compound	space group	case	functional	energy required to interchange two atoms on nearby lattice sites [eV]
CaSc2Si	P63/mmc	Sc and Si on each other's sites, charge: 0	ML-r2SCAN meta-GGA	2.71